Machine-learning estimates, not calculations

4H-SiC (P63mc), complex of substitutional scandium on the silicon sublattice and an oxygen atom at an interstitial site
functional: surrogate HSE06
binding energy (positive if they attract) (Sc_Si(-1) + O_i(-2) → Sc_Si–O_i(-3)): -0.15 eV

monoclinic HfO2 (P21/c), complex of a single Na interstitial and a single Lu atom replacing Hf at nearest-neighbour separation
functional: estimated HSE06
binding energy (positive if they attract) (Lu_Hf(-1) + Na_i(0) → Lu_Hf–Na_i(-1)): 0.19 eV

diamond-cubic Ge (Fd-3m), In on Ge's site next to interstitial Cu
functional: ML-predicted HSE06
binding energy (positive if they attract) (Fermi level at mid-gap): 0.37 eV

bulk 2H-WSe2, Mg on W's site next to interstitial Fe
functional: ML-HSE06
remark: shallow levels aren't counted
ε(-1/-2) − E_V: 1.35 eV

alpha-SnO (P4/nmm), complex of nitrogen at an oxygen site and a cobalt interstitial
functional: ML-predicted HSE06
binding energy evaluated at the valence band's top: 0.8 eV

wurtzite GaN, nearest-neighbour pair of Hf substituting for Ga and Y at a site normally held by Ga
functional: estimated HSE06
binding energy (Fermi level at mid-gap): 0.07 eV

2H-AlN, nearest-neighbour pair of the Sn-on-Al substitution and Mn occupying one Al site
functional: ML-predicted HSE06
remark: shallow levels aren't counted
transition level above valence band (+2/+1): 0.8 eV

diamond cubic Si (Fd-3m), F_Si substitutional defect as a nearest neighbour of substitutional Ge on the Si site
functional: ML-predicted HSE06
binding energy (positive if they attract) (F_Si(0) + Ge_Si(0) → F_Si–Ge_Si(0)): 0.49 eV

SnO2 (P42/mnm), mobile interstitial C with charge 0, rutile
functional: ML-estimated r2SCAN
migration enthalpy: 1.51 eV

HfZrO4 (Pc), Cd_Zr substitution next to a germanium atom occupying a hafnium site, an ordered alloy
functional: estimated HSE06
binding energy (Fermi level at mid-gap): 0.33 eV

wurtzite ZnO, V_O-C_i complex
functional: ML-estimated HSE06
binding energy of the neutral pair: 1.08 eV

monoclinic ZrO2 (P21/c), Be_i interstitial beside copper at a zirconium site
functional: ML-predicted HSE06
pair binding energy (Cu_Zr(-3) + Be_i(0) → Cu_Zr–Be_i(-3)): 1.15 eV

β-Si3N4, Al_Si-O_i pair
functional: surrogate HSE06
neutral binding energy: 0.73 eV

alpha-Al2O3 (No. 167), Nb on the Al site complexed with a vanadium interstitial defect
functional: ML-estimated DFT-HSE06
binding energy (positive if they attract) (Nb_Al(-2) + vanadium_i(-1) → Nb_Al–vanadium_i(-3)): 1.76 eV

zinc-blende SiGe (F-43m), In-on-Si substitution and a vacancy on the Si sublattice side by side, an ordered alloy
functional: ML-HSE06
neutral complex dissociation energy: 0.7 eV

bixbyite In2O3, nearest-neighbor pair of a Co_i interstitial and Y in place of one In atom
functional: ML-HSE06
binding energy of the +3 complex: 0.11 eV

zinc-blende InP, interstitial Be next to interstitial Co
functional: surrogate HSE06
energy gain upon Be_i(+2) + Co_i(+1) → Be_i–Co_i(+3): -0.54 eV

wurtzite BeO, extra Cl atom between lattice sites and the W-on-Be substitution side by side
functional: ML-predicted HSE06
E_B (neutral): 2.6 eV

β-Ga2O3, first-neighbour pair formed by one Ni atom in an interstitial position and As occupying one Ga site
functional: surrogate HSE06
binding energy (Fermi level at the conduction band's bottom): 0.54 eV

α-quartz SiO2, nearest-neighbor pair of a Be_i interstitial and Al in place of one Si atom
functional: surrogate HSE06
remark: shallow levels aren't counted
+1/-1 level, VBM-referenced: 6.19 eV

rhombohedral LaAlO3, nearest-neighbour pair of a single C atom replacing O and one Ca atom in place of a host La atom
functional: ML-HSE06
remark: shallow levels aren't counted
+5/+3 level, VBM-referenced: 2.05 eV